Machine-learning estimates, not calculations

ScPd3 (110) [Pm-3m] on CaTiO3 (010) [Pnma] by surrogate r2SCAN+rVV10 (remark: this method failed a lab check: work of separation) => work of separation W_sep 1.83 J/m²
YSi2 (10-10) [P6/mmm] on CuScO2 (10-10) [P63/mmc] by surrogate r2SCAN+rVV10 (remark: this method failed a lab check: work of separation) => work of separation W_sep 0.89 J/m²
Pm-3m Pd3Sn(100) on Fm-3m LaTe(100) by surrogate r2SCAN+rVV10 => work of separation W_sep 2.61 J/m²
Pbcn W2C(101) on Fm-3m NiSi2(110) by surrogate r2SCAN+rVV10 => work of separation W_sep 3.35 J/m²
BAs (100) [F-43m] on TiO2 (110) [P42/mnm] by surrogate r2SCAN+rVV10 => work of separation W_sep 0.94 J/m²
AuSn4 (010) [Ccce] on SnO2 (100) [P42/mnm] by surrogate r2SCAN+rVV10 (remark: this method failed a lab check: work of separation) => work of separation W_sep 0.77 J/m²
P63/mmc Er(10-10) on Cmcm Hf3AlN(021) by surrogate r2SCAN+rVV10 => work of separation W_sep 3.2 J/m²
Au (111) [Fm-3m] on Ba2PbO4 (001) [I4/mmm] by surrogate r2SCAN+rVV10 (remark: this method failed a lab check: work of separation) => work of separation W_sep 0.77 J/m²